Values estimated by a neural network for materials that may not exist (not first-principles results).

Task: estimate the ML-DD-RSH-CAM result for Zr on Y's site in YCuTeS [P21/c] (remark: further charges may be stable).
Answer: charge-state transition level (+/0) referenced to the VBM 0.90 eV

Task: estimate the ML model of the study of adsorption in HSE06+D4 (starting from r2SCAN+rVV10's structures) result for As4Cr2Rh2Ti(101) surface [C2/m, #12].
Answer: O* adsorption energy ΔE_ads (hybrid DFT, HSE06+D4) -0.21 eV

Q: What does ML-r2SCAN+D3 give for a-Te-Si-Sb (12 at.% Si and 3 at.% Sb, balance Te) (remark: a learned potential made the glass)?
A: The formation energy is 0.08 eV per atom.

Task: estimate the ML-r²SCAN result for FeGa2Sb3SnY8 [Pmn2_1, #31].
Answer: B_0 67 GPa

Task: estimate the ML-r²SCAN result for amorphous SiO2/HfO2 with an oxide layer of Ti (remark: a learned potential made the glass; this method failed a lab check; the HfO2 is largely crystalline).
Answer: Vth change -0.090 V

Q: What does ML-HSE06 + SOC give for Al0.3125Ga0.6875As/Hg0.125Mg0.875Se on Si(001) (remark: this method failed a lab check)?
A: The valence band step from Hg0.125Mg0.875Se to Al0.3125Ga0.6875As is 1.23 eV.

Q: What does ML-r2SCAN+rVV10 give for Au(111) on ThO2(110) (fluorite structure) (remark: this method failed a lab check)?
A: The work of separation is 0.81 J m⁻².

Q: What does ML-BEEF-vdW, on RPBE's structures give for Ce3GeO7(011) surface [C222_1, #20]?
A: The E_ads of OH (BEEF-vdW) is -0.80 eV.

Task: estimate the ML-r²SCAN result for CdRb2Se4Si [I-42m, #121].
Answer: electronic dielectric constant 4.58

Q: What does ML-r2SCAN+rVV10 with HSE06 band edges give for quartz-structured GeO2(0001) with an Os(0001) overlayer?
A: The Schottky barrier height for electrons is 0.94 eV.

Q: What does ML-r²SCAN give for K2P [R-3m]?
A: The static dielectric constant is 9.0.

Q: What does ML-r2SCAN+rVV10 give for Sc(RhO3)2(OH)·3H2O [P-1, #2]?
A: The B_0 is 80 GPa.